crystal, method, remark, valence offset (film less substrate) [eV]
Pm-3m SrZrO3(100) on top of Pnma LaYO3(100), ML-r2SCAN+rVV10 with HSE06 band edges, -, 0.06
Fm-3m K2Te(110) on top of Ia-3 Y2O3(110), ML-r2SCAN+rVV10 with HSE06 band edges, -, 1.79
"P21/c Bi2O3(010) on top of R-3c Al2O3(01-12), fit 4", ML-r2SCAN+rVV10 with HSE06 band edges, -, 1.48
P21/c LaTaO4(001) on Fm-3m PbSe(110), ML-r2SCAN+rVV10 with HSE06 band edges, -, -2.94
P42/nmc HgI2(001) on top of P-4m2 Ga2AsP(100) [zincblende (110)], ML-r2SCAN+rVV10 with HSE06 band edges, -, -1.14
P63/mmc MoSe2(0001) on Fm-3m CaS(100), ML-r2SCAN+rVV10 with HSE06 band edges, -, 0.26
Fm-3m Rb2O(100) on top of R32 Ga7Te10(01-12), ML-r2SCAN+rVV10 with HSE06 band edges, -, 0.13
"F-43m AlAs(100) on top of R3m BaTiO3(11-20), fit 2", ML-r2SCAN+rVV10 with HSE06 band edges, -, 3.05
R-3m CuInO2(01-12) on top of P42/mnm MgF2(101), ML-r2SCAN+rVV10 with HSE06 band edges, -, 4.89
Fm-3m CrN(100) on top of P4/nmm BiOBr(001), ML-r2SCAN+rVV10 with HSE06 band edges, -, 2.66
I-42m Cu2WS4(001) on Immm RbO(011), ML-r2SCAN+rVV10 with HSE06 band edges, -, -1.00
P63mc InN(10-10) on Pmc21 InGaN2(010) [wurtzite (10-10)], ML-r2SCAN+rVV10 with HSE06 band edges, -, 0.13
I-43d Bi4Si3O12(110) on top of Pm-3m BaSnO3(110), ML-r2SCAN+rVV10 with HSE06 band edges, -, 0.46
Fm-3m Na2O(110) on top of Pnma CaTiO3(100), ML-r2SCAN+rVV10 with HSE06 band edges, -, 0.60
Fm-3m KF(100) on P63mc InN(10-10), ML-r2SCAN+rVV10 with HSE06 band edges, -, -4.34
P4/nmm LaSF(001) on top of I-42d CuAlS2(101), ML-r2SCAN+rVV10 with HSE06 band edges, -, -1.30
P4/nmm SrHCl(001) on top of I-42d CuPN2(101), ML-r2SCAN+rVV10 with HSE06 band edges, -, -0.72
"Imma Zn2SnO4(010) [spinel (110)] on I-42d CuInSe2(110), fit 2", ML-r2SCAN+rVV10 with HSE06 band edges, -, -1.82
Fm-3m PbTe(100) on Pna21 MgSiN2(010), ML-r2SCAN+rVV10 with HSE06 band edges, -, 1.81
I4/mmm Ca4P2O(001) on top of C2/c NdNbO4(110), ML-r2SCAN+rVV10 with HSE06 band edges, 4f levels left out, 3.45
"Pnma ThS2(001) on top of F-43m ZnTe(110), fit 4", ML-r2SCAN+rVV10 with HSE06 band edges, -, -0.62
Pmc21 AlInN2(100) [wurtzite (11-20)] on top of P42/mnm MnF2(100), ML-r2SCAN+rVV10 with HSE06 band edges, -, 0.24
Fm-3m K2O(111) on Pnma CaSc2O4(001), ML-r2SCAN+rVV10 with HSE06 band edges, -, 2.52
Pnna BiTaO4(010) on R-3c Ga2O3(01-12), ML-r2SCAN+rVV10 with HSE06 band edges, -, 0.41
F-43m GaAs(110) on top of Cmc21 Rb2S3(100), ML-r2SCAN+rVV10 with HSE06 band edges, -, 0.84
I-42d MgSiAs2(110) on top of P4/nmm SnO(001), ML-r2SCAN+rVV10 with HSE06 band edges, -, -0.48
R-3c AlF3(0001) on top of F-43m VFeSb(110), ML-r2SCAN+rVV10 with HSE06 band edges, -, -6.56
I4/mmm Bi2O2Se(101) on top of Immm Na2PtS2(011), ML-r2SCAN+rVV10 with HSE06 band edges, -, -0.34
Cmcm TlI(111) on top of I-42d CdSiAs2(110), ML-r2SCAN+rVV10 with HSE06 band edges, -, -0.93
Fdd2 Sr3P4(100) on top of C2/c ZrMo2O8(001), ML-r2SCAN+rVV10 with HSE06 band edges, -, 3.58
F-43m InP(110) on top of Fm-3m CaSe(100), ML-r2SCAN+rVV10 with HSE06 band edges, -, 0.43
Pna21 MgSiN2(010) on top of P-3m1 BaMg2P2(0001), ML-r2SCAN+rVV10 with HSE06 band edges, -, -1.35